Rough figures, taken from calculations and perturbed at random

1. monoclinic HfO2, complex of substitutional Si on the Hf sublattice and W replacing a Hf atom: approximate HSE06 fixed-charge binding energy (q = +1) 0.36 eV
2. 4H-SiC, Cl_C-C_i pair: approximate HSE06 (remark: Cl_C–C_i(-1) has rearranged away from the named sites) pair binding energy (Cl_C(0) + C_i(-1) → Cl_C–C_i(-1)) 3.58 eV
3. α-Al2O3, C_O-H_i pair: approximate HSE06 (remark: C_O–H_i(+7) may not be converged; C_O(+6) may not be converged) pair binding energy at total charge +7 -1.85 eV
4. diamond cubic Si (Fd-3m), In_Si-Te_Si complex: approximate HSE06 binding energy of the neutral pair 1.81 eV